## Ca₃Au₈Sn in R3m
ML-r²SCAN results
energy of formation: -0.56 eV per atom

## SrMg₂S₃ in Pba2
ML-r2SCAN+rVV10 results
static permittivity: 10.1

## YTaO₄ in I4₁/a, Ta on the Y site
ML-DD-RSH-CAM results
remark: further charges may be stable
transition level above valence band (0/-1): 6.40 eV

## MgZr₃O in Pm3̄m
ML-r²SCAN results
energy of formation: -1.05 eV per atom

## amorphous Ni81B13W6
ML-r²SCAN results
remark: a learned potential made the glass; the modulus is about 15% above a fully relaxed glass's
Young's modulus: 135 GPa

## In3P3N8 in P31c
ML-HSE results
shear modulus: 79 GPa

## CdMgSe (81.25% Cd)/ZnSTe (62.5% Te) heterostructure, pseudomorphic on ZnTe(110)
ML-HSE06 with spin–orbit coupling results
remark: this method failed a lab check
electron barrier from the first layer into the second: 0.47 eV

## LiCdSnNbO₆ in Pc
ML-HSE results
electronic permittivity: 4.36

## ScMn₂Si₁₂Ge₆ in Immm
ML-r²SCAN results
estimated band gap: 0.00 eV

## BaSr₂Pt in Cmcm, neutral Ba monovacancy, Ba-rich
ML-r²SCAN results
defect formation energy: 1.56 eV

## Ac₃Zr₆Ga₂Cu₂Ru in P1̄
ML-r²SCAN results
plasma frequency: 2.10 eV

## In₀.₁₈₇₅Al₀.₈₁₂₅As₀.₄₃₇₅Sb₀.₅₆₂₅/AlGaAs (93.75% Al) heterostructure, pseudomorphic on InP(110)
ML-HSE06 with spin–orbit coupling results
remark: this method failed a lab check
hole barrier from the first layer into the second: 0.61 eV

## La₅YS₈ in C2/m
ML-r²SCAN results
resistivity at 300 K: 81 μΩ cm

## RuGa₂ in Fddd, Mg-for-Ga substitution, at the chemical potential limit most favorable to the defect
ML-r2SCAN with HSE06 band edges results
remark: further charges may be stable
formation energy with Fermi level in mid gap: 0.04 eV

## Tl(0001) on Sr-ended SrHfO3(101) (orthorhombic perovskite structure)
ML-r2SCAN+rVV10 with HSE06 band edges results
electron barrier: 2.74 eV

## Ti₂MnSiTe₂ in P2/m
ML-r2SCAN+rVV10 results
mean linear thermal expansion at 300 K: 13.9 ppm/K

## (012) BaLaPd₄Si₄ surface in Pmma
ML-r²SCAN results
work function: 3.50 eV

## a-Te₀.₆₄La₀.₂₂Ga₀.₁₄O₁.₈₂
ML-r2SCAN+rVV10 results
remark: a learned potential made the glass
density: 5.55 g/cm³

## Tb₇Al in Fm3̄m
ML-r²SCAN results
remark: 4f levels left out
estimated band gap: 0.00 eV

## Zn₀.₇₅Cd₀.₂₅S₀.₁₈₇₅Se₀.₁₂₅Te₀.₆₈₇₅/ZnCdSe (81.25% Zn) heterostructure, pseudomorphic on Zn₀.₈₁₂₅Cd₀.₁₈₇₅Se(001)
ML-HSE06 with spin–orbit coupling results
remark: this method failed a lab check
hole barrier from the first layer into the second: 0.88 eV

## MnTaNi in P4/nmm
ML-r²SCAN results
energy of formation: -0.14 eV per atom

## (011̄2) FeRuF₆ surface in R3̄, from the bulk band edges
ML-r²SCAN results
ionization potential: 7.11 eV

## V₂O₅(001) contacted by tetragonal MoO₂(001)
ML-r2SCAN+rVV10 with HSE06 band edges results
remark: this method failed a lab check
electron barrier: 0.33 eV

## bilayer Nb2AgS4
ML-r2SCAN+rVV10 results
remark: this method failed a lab check
work of separation: 0.406 J/m²

## KCuNbO₄ in Imma
ML-r²SCAN results
mean electron mass: 5.9 electron masses

## Gd₄Ni₂Te₉Ir₂ in P3
ML-r2SCAN+rVV10 results
bulk modulus: 66 GPa

## TiV2Ga2WC2 in P3m1
ML-r²SCAN results
plasma frequency: 3.34 eV

## amorphous B₂₃Fe₆₆Si₁₁ alloy
ML-r²SCAN results
remark: a learned potential made the glass
density: 6.87 g/cm³

## amorphous La58Si23Al19 oxide
ML-HSE results
remark: a learned potential made the glass
estimated gap with tail states: 5.39 eV

## RuB₂(110)/Cu(111)
ML-r2SCAN+rVV10 results
remark: this method failed a lab check
work of separation: 3.42 J/m²

## In4Sb2Se9 in P-3c1
ML-r²SCAN results
hole mass: 0.73 m_e

## YFe₃RhAs₁₂ in P2₁/m
ML-r²SCAN results
estimated band gap: 0.09 eV